Surrogate-model predictions

At the ML-HSE06 level, an Au_C-V_C pair in 4H-SiC in P63mc, hexagonal (remark: shallow levels aren't counted) shows a charge-state transition level (2+/+) referenced to the VBM of 0.68 eV.

At the surrogate HSE06 level, a Be_Al-Se_O pair in alpha-Al2O3 (remark: shallow levels aren't counted) shows a charge-state transition level (5+/4+) referenced to the VBM of 0 eV.